Surrogate-model predictions

{"formula": "WB(112)/LaRh(010)", "xc": "surrogate r2SCAN+rVV10", "ideal work of separation [J m-2]": 2.68}
{"formula": "LaCuO3(10-14)/SnTe(110)", "xc": "surrogate r2SCAN+rVV10", "remark": "this method failed a lab check: work of separation", "ideal work of separation [J m-2]": 1.23}
{"formula": "Cmc21 MoP2(010) on P4/mmm NbIr(100)", "xc": "surrogate r2SCAN+rVV10", "ideal work of separation [J m-2]": 3.27}
{"formula": "Nb2Se3(10-1)/LaInO3(001)", "xc": "surrogate r2SCAN+rVV10", "remark": "this method failed a lab check: work of separation", "ideal work of separation [J m-2]": 0.79}
{"formula": "Sc2Te3(001)/NaInSe2(10-14)", "xc": "surrogate r2SCAN+rVV10", "ideal work of separation [J m-2]": 0.41}
{"formula": "TiB2(10-12)/cubic PbTiO3(100)", "xc": "surrogate r2SCAN+rVV10", "remark": "this method failed a lab check: work of separation", "ideal work of separation [J m-2]": 2.66}
{"formula": "ThNiSn(110)/ZnSiAs2(110)", "xc": "surrogate r2SCAN+rVV10", "ideal work of separation [J m-2]": 1.68}
{"formula": "CoPt(100)/Hf2Te(001)", "xc": "surrogate r2SCAN+rVV10", "ideal work of separation [J m-2]": 2.87}
{"formula": "Pd(111) bonded to N-terminated antiperovskite-type Ti3AlN(001)", "xc": "surrogate r2SCAN+rVV10", "remark": "this method has passed no lab check, and failed one on pairs that react", "ideal work of separation [J m-2]": 4.1}
{"formula": "ZrSi2(001)/AgGaTe2(110)", "xc": "surrogate r2SCAN+rVV10", "remark": "this method failed a lab check: work of separation", "ideal work of separation [J m-2]": 1.14}
{"formula": "TiRe(100)/AlAs(110)", "xc": "surrogate r2SCAN+rVV10", "remark": "this method failed a lab check: work of separation", "ideal work of separation [J m-2]": 3.46}
{"formula": "Pm-3m SrZrO3(110) on Pmc21 ScAlN2(010) [wurtzite (10-10)]", "xc": "surrogate r2SCAN+rVV10", "ideal work of separation [J m-2]": 1.94}
{"formula": "Pm-3m NbRh3(100) on P-6m2 ZrTe(10-10)", "xc": "surrogate r2SCAN+rVV10", "ideal work of separation [J m-2]": 2.64}
{"formula": "ScNi2(111)/LaZn5(10-10)", "xc": "surrogate r2SCAN+rVV10", "ideal work of separation [J m-2]": 3.18}
{"formula": "P-6m2 TaN(11-20) on C2/c BiO2(111)", "xc": "surrogate r2SCAN+rVV10", "remark": "this method failed a lab check: work of separation", "ideal work of separation [J m-2]": 6.06}
{"formula": "TaN(10-11) [P-6m2]/MgF2(100)", "xc": "surrogate r2SCAN+rVV10", "remark": "this method failed a lab check: work of separation", "ideal work of separation [J m-2]": 1.23}